Estimates, from a fitted model

For each compound: ML-estimated workfunction [eV]; ML-estimated bulk modulus K [GPa]; ML-estimated volume per atom [Å³ per atom]; ML-estimated thermal conductivity [W/(m K)]
TlBi0.3Sb0.7Te2 is 4.77, 35.6, 33, 0.78
Sr3SnSe3S is 3.63, 45.5, 29, 0.98
LiC0.99O0.99Cl0.01N0.99 is 5.08, 23.3, 11.5, 3.58
Ar0.14Hf0.86 is 3.60, 105, 22, 12.2
Gd2CaGe2 is 3.17, 63, 26, 2.21
La0.18Ca0.82B6 (space group Pm-3m) is 2.69, 164, 10.3, 17.3
Ta2SiTe4 is 4.44, 49.0, 26, 1.72
YbCd2 is 3.54, 48.3, 26, 30.4
Eu0.25Ca0.75 is 2.73, 15.9, 45, 13.5
La0.46Sr0.54B6 is 2.63, 170, 10.1, 38.3
P0.99Sb0.01 is 4.27, 26.0, 19.9, 18.5
Ta0.39Ru0.61C is 4.72, 329, 10.5, 27.1
ZnPPd3 is 4.87, 145, 14.3, 16.3
Cr0.6Fe0.4 is 4.35, 194, 11.7, 7.1
Nb0.08Ta0.92 is 4.33, 199, 18.0, 49.9
V5O8 is 4.31, 193, 10.0, 5.5
ZrGe is 3.88, 130, 18.6, 16.2
CsTeI3 (space group R3m) is 4.74, 11.2, 46, 0.344
CsNi2As2 is 1.29, 38.8, 23, 10.8